Zn₂PbO₄ has an ML-estimated static dielectric constant of 18.6.
Ca₄YBi₃O₁₀ has an ML-estimated static dielectric constant of 43.6.
TbTiNbS₆ has an ML-estimated static dielectric constant of 79.
SrGeSnO₅ has an ML-estimated static dielectric constant of 14.3.
ZrNb₂FeO₈ has an ML-estimated static dielectric constant of 24.3.
NaNdS2H2CO7 [P21/c] has an ML-estimated static dielectric constant of 5.8.
Be₀.₂₂Mg₀.₇₈O has an ML-estimated static dielectric constant of 9.9.
Ca₄ScFe₃O₁₀ has an ML-estimated static dielectric constant of 21.8.